These calculated values have been blurred a little, so none is exact

## La2O3 (P-3m1), Y_La–V_La complex with charge -3, hexagonal
approximate r2SCAN results
kinetic barrier to long-range diffusion (within the (0 0 1) plane): 1.93 eV